Estimated by a model fitted to DFT

ML-estimated r2SCAN+rVV10 gives the PrHg(100)/Ba₂SnO₄(001) interface (remark: this method failed a lab check: work of separation) a work of separation of 1.24 J/m². ML-estimated r2SCAN+rVV10 gives P6222 NbGe2(10-10) on Pm-3m CoAl(110) a work of separation of 3.31 J/m². ML-estimated r2SCAN+rVV10 predicts that the Pb(100)/Nb₅N₆(0001) interface has a work of separation of 1.62 J/m². ML-estimated r2SCAN+rVV10 gives the Ba₃In₂O₆(001)/tetragonal GeO₂(110) interface a work of separation of 0.67 J/m². ML-estimated r2SCAN+rVV10 gives the ZrB₁₂(100)/Ti₆Ge₅(010) interface a work of separation of 3.21 J/m². ML-estimated r2SCAN+rVV10 gives the K(110)/FePt(001) interface a work of separation of 1.38 J/m². ML-estimated r2SCAN+rVV10 gives the CuScO₂(101̄0)/InGaO₃(0001) interface a work of separation of 1.79 J/m². ML-estimated r2SCAN+rVV10 predicts that the SrMg₂As₂(0001)/Na₃As(0001) interface has a work of separation of 0.65 J/m².